# Estimates from a network trained on simulations for possibly hypothetical materials (not first-principles results)

With ML-HSE06, we obtain for triclinic K16Rb8Mg7NiO32 (111) (space group P-1) (from the bulk band edges) an E_vac − E_VBM of 3.62 eV. Calculations on monoclinic Ca2BiTaO6 (10-1) (space group C2/m) (from the bulk band edges) with ML-HSE06 yield an E_vac − E_VBM of 5.37 eV. With ML-r2SCAN, we obtain for tetragonal MgNiPt2 (100) (space group P4/mmm) a workfunction of 4.42 eV. With ML-HSE06+SOC, we obtain for the In0.1875Al0.8125As0.5P0.5–GaAsP (P fraction 0.4375) heterointerface, (001) orientation, at the in-plane lattice constant of GaAs (remark: this method failed a lab check) a valence band offset E_v(In0.1875Al0.8125As0.5P0.5) − E_v(GaAs0.5625P0.4375) of -0.54 eV. Calculations on Pr2O3 (space group Ia-3) with ML-r²SCANh yield an E_f of -3.66 eV/atom. Calculations on F at the Te position in orthorhombic CuTeS2 (space group Pnma) (in the growth that favours it most) with ML-r²SCAN+rVV10 with HSE06 band edges (remark: further charges may be stable) yield an energy of defect formation with the Fermi level at the gap centre of 1.27 eV. Calculations on orthorhombic Li3Sc5Sn7Te8S8 (space group Amm2) with ML-HSE06 yield a predicted E_g of 0.58 eV. Calculations on C12H12N4O7 (space group P21) (at 300 K) with ML-r2SCAN yield a lattice thermal conductivity κ_l in the absence of isotopic disorder of 1.24 W m-1 K-1. Calculations on tetragonal La2ZnNi3Ho4 (space group P-4m2) with ML-r2SCAN yield a plasma energy ħω_p of 2.95 eV. With ML-r2SCAN, we obtain for ScCu2Ga on Ga2AsSb(001) an interface energy of 0.16 J m⁻². Calculations on cubic Sc3FeO (space group Pm-3m) with ML-r²SCAN+rVV10 yield a bulk elastic modulus of 107 GPa. Calculations on monolayer ZrNCl on ZrC(100) with ML-r²SCAN+rVV10 yield a rigid work of separation of 0.52 J m⁻².